1. tetragonal ordered Zr0.5Ti2.5Ru2 (P4/mmm): ML-r²SCAN reflectance at a wavelength of 550 nm 58.7 %